Machine-learning estimates, not calculations

CdTe (F-43m), interstitial Sb atoms, q = 0, zinc-blende
functional: ML-predicted r2SCAN
diffusion barrier: 0.53 eV

Si3N4, C in interstitial configuration, q = -2, β-phase
functional: ML-HSE06
long-range migration barrier: 1.07 eV

Ga2O3 (C2/m), As migration by the interstitial mechanism, β-phase, charge -1
functional: ML-r2SCAN
long-range migration barrier: 0.43 eV

GaP (F-43m), interstitial F atoms in the +1 charge state, zinc-blende
functional: ML-r2SCAN
migration enthalpy: 1.71 eV

ZrSiO4 (I41/amd), C_O bound to a nearest-neighbour O vacancy in the 0 charge state, zircon-type
functional: estimated HSE06
migration barrier: 2.27 eV

orthorhombic YF3, Cr interstitial in the 0 charge state
functional: estimated r2SCAN
hopping barrier for long-range diffusion: 0.89 eV

YOF, +2 state of C interstitial, rhombohedral
functional: ML-r2SCAN
energy barrier for diffusion (excluding formation): 1.12 eV

Sc2O3 (Ia-3), interstitial Zr atoms carrying total charge +4, bixbyite
functional: ML-estimated HSE06
long-range migration barrier: 2.29 eV

SrTiO3 (I4/mcm), Cl_O with a neighbouring V_O in the +1 charge state, tetragonal
functional: ML-estimated r2SCAN
activation energy for migration: 2.07 eV

fcc Ir, He interstitial
functional: ML-predicted r2SCAN
hopping barrier for long-range diffusion: 0.39 eV

SiC (P63mc), +1 state of H_C bound to a nearest-neighbour C vacancy, 4H
functional: ML-estimated r2SCAN
long-range migration barrier: 2.95 eV

Al2O3, mobile interstitial Ta in charge state +3, corundum
functional: ML-predicted r2SCAN
migration barrier: 3.44 eV

zinc-blende ZnSe, diffusing W interstitials [+1]
functional: ML-predicted HSE06
long-range migration barrier: 1.12 eV

GaAs, vanadium hopping between interstitial positions, charge state +1
functional: ML-HSE06 hybrid DFT
migration barrier: 0.99 eV

HfO2 (Pca21), Fe on interstitial sites, q = +3, polar orthorhombic
functional: ML-predicted HSE06
migration energy: 2.98 eV

ZrO2, C on the O site paired with a O vacancy [-2], monoclinic
functional: estimated r2SCAN
migration enthalpy: 2.95 eV

garnet Y3Al5O12, In interstitial [+3]
functional: surrogate r2SCAN
migration enthalpy: 1.09 eV

AlAs (F-43m), Ca_i^+2, zinc-blende
functional: ML-r2SCAN
hopping barrier for long-range diffusion: 1.51 eV

SiGe (F-43m), Ni migration by the interstitial mechanism, ordered zinc-blende, charge +2
functional: ML-estimated r2SCAN
migration barrier: 0.62 eV

AlN (P63mc), Na_Al with a neighbouring V_Al carrying total charge -5, wurtzite
functional: estimated r2SCAN
long-range migration barrier: 2.54 eV

Rh, vacancy-mediated Ga_Rh (V_Rh partner), fcc
functional: ML-estimated r2SCAN
migration barrier: 1.76 eV

fcc Pt, Cl(Pt) diffusing via V(Pt)
functional: ML-predicted r2SCAN
migration enthalpy: 0.86 eV

GaN (P63mc), Lu_Ga–V_Ga pair, q = -3, wurtzite
functional: ML-HSE06
activation energy for migration: 2.53 eV

InP (F-43m), interstitial O diffusion, zinc-blende, charge -2
functional: ML-predicted r2SCAN
migration enthalpy: 1.92 eV

bcc Mo, In_Mo–V_Mo complex
functional: ML-predicted r2SCAN
migration barrier: 1.68 eV

wurtzite BeO, Cr interstitial in charge state +3
functional: ML-r2SCAN
long-range migration barrier: 1.98 eV

ZnTe (F-43m), interstitial Pd atoms, q = +2, zinc-blende
functional: surrogate r2SCAN
migration barrier: 0.65 eV

Ru, vacancy-mediated Sb_Ru (V_Ru partner), hcp
functional: ML-predicted r2SCAN
activation energy for migration: 2.48 eV

crystalline InGaZnO4, with Ga and Zn ordered in rows, interstitially diffusing Lu, q = +3
functional: surrogate r2SCAN
rate-limiting migration barrier: 1.55 eV

TiO2 (I41/amd), interstitial F in the -1 charge state, anatase
functional: surrogate HSE06
migration energy: 0.5 eV

LaAlO3 (R-3c), Ta migration by the interstitial mechanism, rhombohedral, charge +2
functional: ML-HSE06
migration barrier: 1.96 eV

ZnS, Ge_i [+2], zinc-blende
functional: estimated r2SCAN
migration energy: 0.89 eV